## Sc4GeN3 in Pm-3m, #221
ML-r²SCAN results
resistivity at 300 K: 25.1 μΩ cm

## Au3InGe in P2_1/m, #11
ML-PBEsol results
resistivity at 300 K: 23.8 μΩ cm

## MgCu6Si4 in P-6m2, #187
ML-r²SCAN results
resistivity at 300 K: 17.3 μΩ cm

## HfCuGe in I4/mmm, #139
ML-PBEsol with spin–orbit coupling results
resistivity at 300 K: 12.6 μΩ cm

## Ca2Pt in Pnma
ML-PBEsol with spin–orbit coupling results
resistivity at 300 K: 25.6 μΩ cm

## La4Al10SiAgAu8 in I4/mcm, #140
ML-PBEsol with spin–orbit coupling results
resistivity at 300 K: 31.0 μΩ cm

## RuRhPd in P4/nmm, #129
ML-r²SCAN results
resistivity at 300 K: 12.2 μΩ cm

## CsY3Zr5N9 in P3m1, #156
ML-PBEsol results
resistivity at 300 K: 34.0 μΩ cm

## Ti8Zn2FeAg3Ir3 in R3m, #160
ML-PBEsol with spin–orbit coupling results
resistivity at 300 K: 101 μΩ cm

## V3MoZn2 in Cmmm
ML-r²SCAN results
resistivity at 300 K: 60 μΩ cm

## Hf6Mn3Zn6Pd in I4/mmm, #139
ML-r²SCAN results
resistivity at 300 K: 66 μΩ cm

## Ti3TaC3 in Cmcm, #63
ML-r²SCAN results
resistivity at 300 K: 36.2 μΩ cm

## Mn3V6Fe2Ge3 in R3
ML-PBEsol results
resistivity at 300 K: 95 μΩ cm

## ZrHfB3 in Cmcm, #63
ML-r²SCAN results
resistivity at 300 K: 11.1 μΩ cm

## Zr3Nb2Sn2Ge in Ima2
ML-r²SCAN results
resistivity at 300 K: 64 μΩ cm

## DyPdAl in Pnma
ML-r²SCAN results
resistivity at 300 K: 34.8 μΩ cm

## Sc12SiSn3S8 in C2/m, #12
ML-PBEsol results
resistivity at 300 K: 28.4 μΩ cm

## SrPt in Cmcm, #63
ML-r²SCAN results
resistivity at 300 K: 30.0 μΩ cm

## Ta9Sb3CN2 in R-3m
ML-r²SCAN results
resistivity at 300 K: 63 μΩ cm

## Rh3Mg3Hg8 in Immm, #71
ML-r²SCAN results
resistivity at 300 K: 35.3 μΩ cm

## Ba6MgAg2 in Pmna, #53
ML-r²SCAN results
resistivity at 300 K: 141 μΩ cm

## yttrium dialuminide in Fd-3m, #227
ML-r²SCAN results
resistivity at 300 K: 29.1 μΩ cm

## Pr2Ru3Ge5 in Ibam
ML-PBEsol results
resistivity at 300 K: 84 μΩ cm

## LaMoN3 in P4mm
ML-r²SCAN results
resistivity at 300 K: 58 μΩ cm

## ZrTaN in P4/nmm, #129
ML-r²SCAN results
resistivity at 300 K: 21.9 μΩ cm

## YAlSi in P-6m2, #187
ML-r²SCAN results
resistivity at 300 K: 23.4 μΩ cm

## MgNiSn4 in Cmcm, #63
ML-r²SCAN results
resistivity at 300 K: 25.6 μΩ cm

## Zr3TiN4 in R-3m
ML-r²SCAN results
resistivity at 300 K: 21.8 μΩ cm

## SrCa3Th6S12 in C2/m, #12
ML-PBEsol results
resistivity at 300 K: 39.1 μΩ cm

## ThZr4Ta3Ge3As2 in P3m1, #156
ML-r²SCAN results
resistivity at 300 K: 37.0 μΩ cm

## Ti6BrOF in P-31m, #162
ML-r²SCAN results
resistivity at 300 K: 88 μΩ cm

## Cu7Si in Fm-3m, #225
ML-r²SCAN results
resistivity at 300 K: 6.1 μΩ cm